Output of a DFT surrogate for possibly hypothetical materials

orthorhombic Rh₆ZrSc₅ (Cmmm) / ML-r2SCAN / B_0: 153 GPa